{"formula": "KCeMnWO6", "sg": "R3m, rhombohedral", "xc": "ML-r²SCAN+U", "K0 [GPa]": 130}
{"formula": "Bi2OSe2", "sg": "Cmc21, orthorhombic", "xc": "ML-HSE06 with spin-orbit coupling where it matters, over all directions", "electron effective mass [mₑ]": 0.29}